These calculated values have been blurred a little, so none is exact

With approximate HSE06, we obtain for the Au_Si-N_Si complex in silicon a ε(+1/0) − E_V of 0.36 eV.

With approximate HSE06, we obtain for C replacing an O atom paired with substitutional Ca on the Zr sublattice in monoclinic ZrO2 a binding energy (Fermi level at the conduction band's bottom) of -1.14 eV.

Calculations on Ga on As's site next to Si on As's site in zinc-blende GaAs with approximate HSE06 yield a charge-conserving binding energy for Ga_As(+1) + Si_As(-1) → Ga_As–Si_As(0) of 0.4 eV.

Calculations on substitutional B on the Al site in the first coordination shell of Mg substituting for Al in wurtzite AlN with approximate HSE06 yield a thermodynamic charge transition level (0/-1) from the valence band of 2.01 eV.